ML-DFT (r2SCAN) predicts that Ti3Rh2AgAu in No. 123 has a plasma frequency of 3.55 eV.

ML-DFT (r2SCAN) predicts that HfFeCuAl in No. 216 has a plasma frequency of 3.43 eV.